Estimates from a network trained on simulations for real and hypothetical materials

Task: estimate the ML-r2SCAN+rVV10 result for Sn(OH)I in C2/m, #12.
Answer: shear modulus 10.1 GPa